Learned estimates of DFT results

crystal  space group  functional  resistivity times mean free path [×10⁻¹⁶ Ω m²]
Co3Rh2Au3  Immm, No. 71  ML-DFT-r2SCAN  11.5
Ca4Hf3Mn2Cu5Pt6  P4mm, No. 99  ML-DFT-r2SCAN  25.7
LaSn2  C2/m, No. 12  ML-DFT-r2SCAN  52.2
MgZnAl2  I-4m2, No. 119  ML-DFT-r2SCAN  7.0
LaMg6Co6  Immm, No. 71  ML-DFT-r2SCAN  22.6
MgPt2Ga  I4/mmm, No. 139  ML-DFT-r2SCAN  11.9
Ni2Th7O12  P-3m1, No. 164  ML-DFT-r2SCAN  65
Pd2Mn3Rh  R-3m  ML-DFT-r2SCAN  17.9